A fitted model's guesses for real and hypothetical materials (not simulated directly)

With ML-r²SCAN, we obtain for trigonal Sc9Ni3Bi4Rh2 (P312) a plasma energy ħω_p of 1.94 eV.

Calculations on monoclinic ZrInAg6Te6Se (Cm) with ML-r2SCAN+rVV10 yield a plasma energy ħω_p of 1.63 eV.

With ML-r²SCAN, we obtain for rhombohedral Zr3AlP2Pt8Au10 (R3m) a plasma energy ħω_p of 3.31 eV.

With ML-r2SCAN+rVV10, we obtain for tetragonal Cu5Te2F (P4/mmm) a plasma energy ħω_p of 2.73 eV.

Calculations on orthorhombic SrV2FeB4Pt5 (Immm) with ML-r²SCAN yield a plasma energy ħω_p of 2.65 eV.

With ML-r²SCAN, we obtain for monoclinic Sr3MgAu3 (C2/m) a plasma energy ħω_p of 2.92 eV.

Calculations on monoclinic Sc6P3AsGa2 (C2/m) with ML-r²SCAN yield a plasma energy ħω_p of 2.97 eV.

With ML-r²SCAN, we obtain for Pd2CuBi2 (Ibam) a plasma energy ħω_p of 4.64 eV.